formula & symmetry & system & theory & remark & result \\
\hline
CH6N2O3 & Pbcn & - & ML-r2SCAN & - & ionic dielectric constant 2.10 \\
monoclinic Ba2ZnO3(010) with an orthorhombic LaGaO3(100) overlayer & - & - & ML-r2SCAN+rVV10 & - & potential step due to the interface dipole 1.65 eV \\
monoclinic Br1 Cd1 Cl6 Cs1 Y1 & P2_1 & - & ML-r2SCAN+rVV10 shifted to the HSE06 gap & - & zero-frequency electronic refractive index 1.83 \\
Pb(111) deposited on YVO4(110) & - & - & ML-r2SCAN+rVV10 & this method failed a lab check & W_adh (upper limit 2 × metal surface energy) 0.369 J m⁻² \\
monoclinic Hf2 O8 Pd1 Sr2 & C2/m & - & ML-r2SCAN & - & below-bandgap Fresnel reflectance 0.121 \\
hexagonal Ir1 Nb1 P1 & P-62m & - & ML-r2SCAN & - & ε″ (interband, 1.25 eV) 29.6 \\
cubic Au3 Sn4 Y3 & I-43d & - & ML-r2SCAN+rVV10 and r2SCAN & - & largest energy harvesting figure of merit e31,f²/ε 2.17 GPa \\
monoclinic Au2 Sb1 V1 & C2/m & - & ML-r2SCAN & - & vibrational free energy F_vib at T = 50 K 19.9 meV per atom \\
monoclinic As1 Ge2 S2 & C2/m & - & ML-r2SCAN+rVV10 & - & 44 component of the elastic stiffness tensor in Voigt notation 17.5 GPa \\
orthorhombic Cu6 Fe26 Pd2 Y1 & Amm2 & - & ML-r2SCAN & - & μ_0M_s 1.897 T \\
tetragonal Au1 Ca1 Ir1 Si2 & I-4m2 & - & ML-r2SCAN & - & fractional change in magnetic moment per fractional change in volume 3.59 \\
Pm-3m TmMg(110) on I4/m Nb5Te4(110) & - & - & ML-r2SCAN+rVV10 & - & ΔΦ (film relative to the substrate) -0.07 eV \\
monoclinic Ga2 Ru3 Y2 & C2/m & - & ML-r2SCAN & - & incompressibility K 126 GPa \\
rhombohedral Ca2 Cu2 Hf1 Sc1 & R3m & - & ML-r2SCAN & - & lowest plasmon energy 11.6 eV \\
tetragonal Ga2 Ho1 Pb2 Sc1 & I4mm & - & ML-r2SCAN & - & DFT+SOC formation energy -0.41 eV/atom \\
tetragonal Ag1 Zn2 & I4/mcm & - & ML-r2SCAN & - & ε″ (interband, 5 eV) 2.66 \\
(NH4)2PdCl6 & Fm-3m & - & ML-r2SCAN+rVV10 shifted to the HSE06 gap & - & zero-frequency electronic refractive index 2.11 \\
BiOF & Fddd & - & ML-r2SCAN & - & cohesive energy 3.91 eV/atom \\
tetragonal F3 O1 V1 & P-42_1m & - & ML-r2SCAN+SOC & - & spin splitting of the conduction band 0.1 meV \\
monoclinic In4 Na1 Y2 & P2_1/c & neutral missing Na atom & ML-r2SCAN & - & vacancy-induced Δμ_tot -0.002 Bohr magnetons \\
Ga2MnAlO5 & Ima2 & at 300 K & ML-r2SCAN+U & - & median lifetime of heat-carrying phonons 15.4 ps \\
rhombohedral Mo1 O10 W4 & R-3m & - & ML-r2SCAN+U shifted to the HSE06 gap & - & refractive index for 589 nm light polarised normal to the c axis 3.02 \\
tetragonal Ca2 Ge4 Ni1 Zn3 & P-4m2 & - & ML-r2SCAN & - & CIELAB lightness L* 75.0 \\
Tm4InS3 & P2/c & - & ML-PBEsol & - & atomic volume 21.4 Å³ per atom \\
Ti3CuZn2 & C2/m & - & ML-r2SCAN & - & reflectance at a wavelength of 633 nm 54.0 % \\
a-Cu-Si (42 at.% Si, balance Cu) & - & - & ML-r2SCAN & a learned potential made the glass & CN_avg 10.1 \\
Cs3Cd2VO6 & C2/m & - & ML-r2SCAN & - & m*_DOS (electrons) 1.41 m0 \\
Ca3Pt7Rh2 & R-3m & - & ML-r2SCAN & - & LSPR quality factor −ε′/ε″ (λ = 633 nm) 0.50 \\
CaNiF5 & C2/c & (010) surface & ML-r2SCAN+U & - & estimated electronic band gap of the surface 1.41 eV \\
hexagonal Ga6 Hf1 Ta2 & P6/mmm & - & ML-r2SCAN & - & S-wave velocity VS 2.60 km/s \\
orthorhombic Hf1 Tm1 Zn4 & Pmmm & - & ML-r2SCAN & - & real part of the dielectric function at 633 nm -4.7 \\
Nb8Rh23Bi & P4/mmm & - & ML-r2SCAN & - & product of resistivity and electron mean free path along the most favourable axis 12.1 ×10⁻¹⁶ Ω m² \\